ML α-In2Se3 (tetrahedral In down) in contact with Cu(110) / ML-r2SCAN+rVV10 / rigid work of separation 0.92 J/m2
monolayer MoSe2 on NbSe2 / ML-r2SCAN+rVV10 / rigid work of separation 0.32 J/m2
monolayer GaS on Mo(100) / ML-r2SCAN+rVV10 / rigid work of separation 4.36 J/m2
ML WSi2N4 in contact with RuAl(110) / ML-r2SCAN+rVV10 / rigid work of separation 0.41 J/m2
ML SnO in contact with RuAl(110) / ML-r2SCAN+rVV10 / rigid work of separation 2.01 J/m2
ML SnS2 in contact with V(110) / ML-r2SCAN+rVV10 / rigid work of separation 8.31 J/m2
ML ZrSe2 in contact with VSe2 / ML-r2SCAN+rVV10 / rigid work of separation 0.27 J/m2
monolayer SnS2 on Tl(0001) / ML-r2SCAN+rVV10 / rigid work of separation 0.61 J/m2